Rough figures, taken from calculations and perturbed at random

At the approximate HSE06 level, a vacant Si site beside B substituting for Ge in zinc-blende SiGe (space group F-43m) (an ordered alloy) shows a binding energy, neutral complex from neutral partners of -0.04 eV. According to approximate HSE06, an interstitial F atom paired with one Al atom in place of a host Si atom at nearest-neighbour distance in 4H-SiC (space group P63mc) has a charge-neutral pair binding energy of 2.89 eV.